(100)-oriented LaAuAs surface (Pnma) / ML-DFT-r2SCAN / work function 2.53 eV
(10-14)-oriented Zr2TaB6 surface (R-3m) / ML-DFT-r2SCAN / work function 4.08 eV
(02-21)-oriented ordered Zr0.25Ti0.75Zn2 surface (P3m1) / ML-DFT-r2SCAN / work function 4.11 eV
Mn2CoRu (F-43m), (100) surface / ML-DFT-r2SCAN / work function 3.95 eV
Hf3C2Sb (P-3m1), (01-13) surface / ML-DFT-r2SCAN / work function 3.88 eV
(0001)-oriented Sc5ZnSb4Te8 surface (P-3m1) / ML-DFT-r2SCAN / work function 5.48 eV
(312)-oriented O4Au3In surface (P4/mmm) / ML-DFT-r2SCAN / work function 5.69 eV
(110)-oriented Ag2OsO6 surface (P4_2/mnm) / ML-DFT-r2SCAN / work function 6.47 eV